Surrogate-model predictions for possibly hypothetical materials

[ML-r2SCAN+rVV10] PaP2Se4 [Pbam]: cohesive energy = 4.21 eV/atom
[ML-DFT-r2SCAN] SrPd3As2 [C2/m, monoclinic]: cohesive energy = 4.05 eV/atom
[ML-r2SCAN+rVV10] Rb2TaCl6 [Fm-3m]: cohesive energy = 3.95 eV/atom
[ML-DFT-r2SCAN] Zr6Ga5Ni20Sn15Pt4 [P-4m2]: cohesive energy = 4.71 eV/atom
[ML-DFT-r2SCAN] TiTl [Pm-3m]: cohesive energy = 3.21 eV/atom
[ML-DFT-r2SCAN] LiNiAu2 [P21/m]: cohesive energy = 3.48 eV/atom
[ML-DFT-r2SCAN] Sc4PdGa3 [P4/mmm]: cohesive energy = 4.33 eV/atom
[ML-DFT-r2SCAN] NaCo3Ga2 [P4/mmm, tetragonal]: cohesive energy = 3.43 eV/atom
[ML-DFT-r2SCAN] Al2Rh4SnGe [P4/mmm]: cohesive energy = 5.25 eV/atom
[ML-DFT-r2SCAN] LaHf2Ga10Cu2Si2 [Cm, monoclinic]: cohesive energy = 4.01 eV/atom
[ML-r2SCAN+rVV10] Ba6Ag2P [P21/c, monoclinic]: cohesive energy = 2.94 eV/atom
[ML-r2SCAN+rVV10] Tl4SbAs3Pd4S16 [I4/mcm, tetragonal]: cohesive energy = 3.49 eV/atom
[ML-DFT-r2SCAN] Sc2BeSi [P21/m, monoclinic]: cohesive energy = 4.61 eV/atom
[ML-DFT-r2SCAN] Ru2MoZn [Pma2]: cohesive energy = 5.01 eV/atom
[ML-r2SCAN+rVV10] ScTlGeSeS2 [P21/m]: cohesive energy = 4.37 eV/atom
[ML-DFT-r2SCAN] Sr2MgZn2InAu2 [P3m1]: cohesive energy = 2.69 eV/atom
[ML-DFT-r2SCAN] HfMo4C4As [P4/mmm, tetragonal]: cohesive energy = 6.45 eV/atom
[ML-DFT-r2SCAN] HfTiPt2H6 [Amm2, orthorhombic]: cohesive energy = 4.06 eV/atom
[ML-DFT-r2SCAN] Sr2Au3Ga2 [Cmcm, orthorhombic]: cohesive energy = 3.47 eV/atom
[ML-r2SCAN+rVV10] WPo2O7 [Pmn21, orthorhombic]: cohesive energy = 4.91 eV/atom
[ML-r2SCAN+rVV10] Hf4BN2 [Cmcm, orthorhombic]: cohesive energy = 7.48 eV/atom
[ML-DFT-r2SCAN] YRh36Sn23 [R3, rhombohedral]: cohesive energy = 4.96 eV/atom
[ML-r2SCAN+rVV10] InPbSbTe [R3m, rhombohedral]: cohesive energy = 2.98 eV/atom
[ML-DFT-r2SCAN] Ni3Co2As4 [P42/m, tetragonal]: cohesive energy = 4.06 eV/atom